monoclinic Ba$_{6}$PtAu$_{2}$ in P2$_{1}$/c, no. 14 by ML-r²SCAN → free-carrier plasma frequency 1.54 eV
monoclinic Y$_{3}$Ni$_{3}$Si in C2/m, no. 12 by ML-r²SCAN → free-carrier plasma frequency 2.67 eV
orthorhombic Ba$_{6}$Al$_{6}$SiBiAu$_{7}$ in Cmcm, no. 63 by ML-r²SCAN → free-carrier plasma frequency 2.37 eV
orthorhombic Pu$_{2}$Ir$_{2}$Zn in Immm, no. 71 by ML-r²SCAN → free-carrier plasma frequency 2.51 eV
rhombohedral NbWB in R32, no. 155 by ML-r²SCAN → free-carrier plasma frequency 3.31 eV
trigonal Fe$_{2}$Pd$_{6}$Ga in P321, no. 150 by ML-r²SCAN → free-carrier plasma frequency 4.02 eV
RhIrGe2 in Pmn21 by ML-r²SCAN → free-carrier plasma frequency 4.16 eV
orthorhombic YZrIr$_{2}$Ga$_{4}$ in Amm2, no. 38 by ML-r²SCAN → free-carrier plasma frequency 4.17 eV
tetragonal ordered Ni$_{3}$Sb$_{0.5}$As$_{0.5}$ in P4/mmm, no. 123 by ML-r²SCAN → free-carrier plasma frequency 4.06 eV
trigonal Ta$_{8}$In$_{4}$Co$_{6}$BiPd in P3m1, no. 156 by ML-r²SCAN → free-carrier plasma frequency 1.52 eV
orthorhombic LaZn$_{7}$Pd$_{4}$Pt$_{3}$ in Cmmm, no. 65 by ML-r²SCAN → free-carrier plasma frequency 4.52 eV
monoclinic Mo$_{4}$PdAu in P2/m, no. 10 by ML-r²SCAN → free-carrier plasma frequency 4.90 eV
orthorhombic Mg$_{3}$Sn$_{5}$ in Cmce, no. 64 by ML-r²SCAN → free-carrier plasma frequency 5.53 eV
orthorhombic CaPdP in Pmc2$_{1}$, no. 26 by ML-r²SCAN → free-carrier plasma frequency 1.25 eV
NiZn6 in Cmcm by ML-r²SCAN → free-carrier plasma frequency 6.06 eV
Ta3AgSi in P21/m by ML-r²SCAN → free-carrier plasma frequency 2.97 eV
Fe5Ni3 in Fmmm by ML-r²SCAN → free-carrier plasma frequency 6.37 eV
tetragonal Pt$_{4}$NiPd$_{3}$ in P4/mmm, no. 123 by ML-r²SCAN → free-carrier plasma frequency 6.12 eV
rhombohedral TaGa$_{5}$Al$_{2}$ in R3m, no. 160 by ML-r²SCAN → free-carrier plasma frequency 5.00 eV
Mg6GaSn in Amm2 by ML-r²SCAN → free-carrier plasma frequency 6.14 eV
trigonal Bi$_{3}$CuSe$_{2}$ in P$\bar{3}$m1, no. 164 by ML-r²SCAN+rVV10 → free-carrier plasma frequency 2.75 eV
rhombohedral Ca$_{2}$Mg$_{4}$In$_{3}$SnAu$_{4}$ in R$\bar{3}$m, no. 166 by ML-r²SCAN → free-carrier plasma frequency 4.72 eV
Pd4In3Ge in Im-3m by ML-r²SCAN → free-carrier plasma frequency 6.42 eV
Zr2ZnPd in P4/mmm by ML-r²SCAN → free-carrier plasma frequency 4.30 eV
hexagonal ErMgNi in P$\bar{6}$2m, no. 189 by ML-r²SCAN → free-carrier plasma frequency 3.63 eV
Ru2Be17 in R-3m by ML-r²SCAN → free-carrier plasma frequency 3.69 eV
trigonal Ca$_{2}$Hg$_{6}$Sn in P$\bar{3}$m1, no. 164 by ML-r²SCAN → free-carrier plasma frequency 4.73 eV
orthorhombic Pd$_{6}$InBi$_{11}$ in Pmm2, no. 25 by ML-r²SCAN → free-carrier plasma frequency 4.03 eV
tetragonal Ga$_{2}$AuAl in I4/mmm, no. 139 by ML-r²SCAN → free-carrier plasma frequency 8.62 eV
Co3Cu21Sb16Pd8 in P4mm by ML-r²SCAN, from the Fermi surface → average Drude plasma frequency 3.86 eV
hexagonal PdAg$_{3}$Au$_{2}$ in P6/mmm, no. 191 by ML-r²SCAN → free-carrier plasma frequency 6.76 eV
monoclinic Ti$_{3}$CoTe in P2$_{1}$/m, no. 11 by ML-r²SCAN → plasma energy ħω_p (r2SCAN) 1.87 eV